Approximate values from a learned model (not simulated directly)

ML-r2SCAN predicts that AgAlBa2 (R3m) has an electron-phonon resistivity at 300 K of 69 μΩ-cm.
ML-r2SCAN predicts that Co5Ni29Pt2V6 (P4/mmm) has a bare plasma frequency ωpl of 2.5 eV.
ML-r2SCAN predicts that CoAlGe glass (atomic ratio Co:Al:Ge = 79:4:17) (remark: a learned potential made the glass) has a formation energy E_f of 0.0 eV atom⁻¹.
an ML model of a dielectric-dependent hybrid + SOC predicts that the β-Al0.25In0.25Ga1.5O3/β-(AlxGa1−x)2O3 (x = 0.375) heterojunction (substrate: β-Al1.5In0.25Ga0.25O3(010)) (remark: this method failed a lab check) has a conduction-band edge of β-Al0.75Ga1.25O3 above that of β-Al0.25In0.25Ga1.5O3 of 0.9 eV.
ML-r2SCAN gives Hf5N4Sc(021) surface (Pmmm) a surface energy γ of 1.9 J m⁻².
ML-r2SCAN predicts that InN5Sc5Ta (R-3m) has a bare plasma frequency ωpl of 3.5 eV.
ML-r2SCAN+rVV10 predicts that a HgCdTe2 (001) [zincblende (100)]/MoSe2 (0001) junction, coincidence cell 2 (remark: this method failed a lab check) has a W_sep of 0.2 J m⁻².
ML-r2SCAN with HSE06 band edges gives BeAu deposited on Si (001), with In segregation (remark: this method failed a lab check) a Schottky barrier to the conduction band of 0.6 eV.